| Crystal | Space group | Case | Method | Migration energy [eV] |
|---|---|---|---|---|
| SnGeSe₂ | #6 | Sn vacancy migration, ion charge: 2, path: the easiest | ML-HSE06 on a learned potential's paths | 1.10 |
| Mg2NiIr5Rh2 | P4/mbm | Rh migration by the vacancy mechanism, path: the easiest | ML-r2SCAN on a learned potential's paths | 2.16 |